Neural-network predictions (not simulated directly)

1. Sr3Ti2Zn3 (Cmcm, no. 63): ML-r²SCAN predicted electronic band gap 0.00 eV
2. SbTeAt (P3m1, no. 156), (01-12) surface: ML-r2SCAN+rVV10 ionization energy 5.14 eV
3. melilite-type Ba2ZnGe2OS6, chlorine dopant on an oxygen site (Cl_O): ML-DD-RSH-CAM (remark: further charges may be stable) E(0/-1) - E_VBM 2.99 eV
4. Cs2Ca3(SO4)4 (P21/c): ML-r²SCAN E_f -2.30 eV per atom